formula	space group	functional	conduction-band effective mass [m0]
C$_{30}$H$_{28}$Zr$_{2}$NiS$_{4}$	#2	ML-r2SCAN+rVV10	8.8